{"formula": "BaSrGa2Se5", "sg": "C2/c", "case": "phosphorus on the selenium site", "xc": "an ML model of the study of a defect (r2SCAN, against HSE06's band edges)", "remark": "further charges may be stable", "defect formation energy for a midgap Fermi level, minimized over the allowed atomic chemical potentials [eV]": 1.06}
{"formula": "C9H11BO4", "sg": "P-1", "case": "hydrogen hopping between interstitial positions, ion charge: 2, path: the easiest", "xc": "ML-HSE06 on a learned potential's paths", "diffusion energy barrier [eV]": 0.56}
{"formula": "CaFeIn", "sg": "P-62m", "xc": "ML-DFT-r2SCAN", "plasma energy [eV]": 2.38}
{"formula": "interface of SrZr0.5Ti0.5O3 with AgNbO3, coherently strained to (001)-oriented Sr0.5Pb0.5SnO3", "xc": "an ML model of a dielectric-dependent hybrid+SOC", "remark": "this method failed a lab check", "barrier height for holes going from SrZr0.5Ti0.5O3 to AgNbO3 [eV]": -0.95}
{"formula": "tantalum pentoxide", "sg": "C2/m", "xc": "ML-DFT-r2SCAN", "remark": "without LO-TO splitting", "highest-frequency Γ mode without LO–TO splitting [1/cm]": 918}
{"formula": "Y3Au2/ZnTe(110) stack", "xc": "ML-DFT-r2SCAN", "interface energy per unit area [J/m2]": -0.94}
{"formula": "amorphous Ga85Y15 oxide", "xc": "ML-r2SCAN+rVV10", "remark": "a learned potential made the glass", "E-modulus [GPa]": 114}
{"formula": "BaAu4In2Ga", "sg": "R-3m", "xc": "ML-DFT-r2SCAN", "formation enthalpy [eV per atom]": -0.41}
{"formula": "Ni3B on Cd2SeTe(110)", "xc": "ML-r2SCAN with HSE06 band edges", "remark": "this method failed a lab check", "ΦBn [eV]": -0.17}
{"formula": "PdO2", "sg": "Pa-3", "xc": "ML-DFT-r2SCAN", "direction-averaged phonon thermal conductivity of the isotopically pure crystal at room temperature from the Boltzmann transport equation with r2SCAN [W/(m·K)]": 59}
{"formula": "Cs2Na2SnGePb2", "sg": "C2", "xc": "ML-DFT-r2SCAN", "clamped-ion permittivity ε∞ computed with the r2SCAN functional": 10.4}
{"formula": "LaPt4ZnAl2", "sg": "R-3m", "xc": "ML-DFT-r2SCAN", "plasma energy [eV]": 4.72}
{"formula": "TmSb3O9", "sg": "P21/m", "xc": "ML-r2SCANh", "high-frequency dielectric constant ε∞": 3.85}
{"formula": "CaSc2AlO (103)", "sg": "P4/mmm", "xc": "ML-DFT-r2SCAN", "work function Φ [eV]": 3.03}
{"formula": "Ti7MnSe12S4", "sg": "Pm", "xc": "ML-r2SCAN+rVV10", "plasma energy [eV]": 1.34}
{"formula": "Cs3Mo2Cl9", "sg": "R-3m", "case": "calculated at 300 K", "xc": "ML-r2SCAN+U+rVV10", "kL (no isotope scattering) [W/(m·K)]": 0.59}